Machine-learning estimates, not calculations

According to surrogate HSE, Fᵢ–P_O in monoclinic HfO₂ has a binding energy (positive if they attract) (between neutral defects) of 3.09 eV.
According to surrogate HSE, In on Si's site next to interstitial N in 4H-SiC (space group P63mc) has a binding energy (positive if they attract) (In_Si(0) + N_i(+1) → In_Si–N_i(+1)) of 0.98 eV.